| Formula | Theory | Remark | Result |
|---|---|---|---|
| amorphous Si$_{0.65}$Ta$_{0.35}$O$_{1.251}$N$_{0.616}$ | ML-r²SCAN | a learned potential made the glass | predicted band gap including tail states 2.42 eV |
| amorphous La$_{0.43}$Si$_{0.35}$Y$_{0.13}$Ti$_{0.09}$O$_{1.028}$N$_{0.462}$ | ML-r²SCAN | a learned potential made the glass | predicted band gap including tail states 2.77 eV |
| amorphous Ge$_{17}$Si$_{15}$Te$_{68}$ | ML-r²SCAN+D3 | a learned potential made the glass | predicted electronic band gap ignoring tail states 1.05 eV |
| amorphous Ga$_{21}$As$_{7}$Ge$_{8}$S$_{45}$Te$_{19}$ | ML-r²SCAN+D3 | a learned potential made the glass | predicted electronic band gap ignoring tail states 1.50 eV |